# Neural-network predictions for known or invented materials

CoNiV4(01-12) in R-3m by an ML model of the study of adsorption in HSE06+D4 (starting from r²SCAN's structures) → HSE06-D4 Ead of S -3.6 eV
GaHf2 in I4/mmm by ML-r²SCAN+rVV10 → predicted electronic band gap 0.0 eV
monolayer SnSe2/Pb (110) by ML-r²SCAN+rVV10 with HSE06 band edges (remark: this method failed a lab check) → electron injection barrier 0.1 eV
film of largely disordered Cd3Ca on a-ZrO2, with 2 interfacial O atoms per nm² by ML-DFT-r2SCAN (remark: a learned potential made the glass) → unrelaxed work of separation 2.9 J/m^2
CCa2Pd6(111) in Fm-3m by ML-RPBE → ΔE_ads(CH3) at the RPBE level 0.7 eV
Hf3K2Rb4Se9 in Cmcm by ML-DFT-HSE06 → predicted electronic band gap 2.5 eV
Bi3Y4(100) in I-43d by an ML model of the study of adsorption in HSE06 (starting from r²SCAN's structures) → energy of oxygen adsorption with the Heyd–Scuseria–Ernzerhof (HSE06) functional -3.4 eV
As4CoCr3 in P-62c by ML-DFT-r2SCAN → shear modulus of elasticity 63 GPa
Be7O24PtSn8 in P4mm by ML-r²SCANh → static dielectric constant 11
MoO9S2(100) in P21/c, from the bulk band edges by ML-DFT-HSE06 → valence band maximum below the vacuum level 10.1 eV
Al2CCo4P(105) in I4/mmm by ML-DFT-r2SCAN → workfunction 4.7 eV
Cs3Mg2I2Br5 in I4/mmm by ML-r²SCAN+rVV10 → average electron effective mass 0.4 m₀